These calculated values have been blurred a little, so none is exact

approximate HSE06 predicts that Y on Hf's site next to Y on Hf's site in monoclinic HfO2 has a stabilization energy of the pair in Y_Hf(-1) + Y_Hf(0) → Y_Hf–Y_Hf(-1) of 0.38 eV.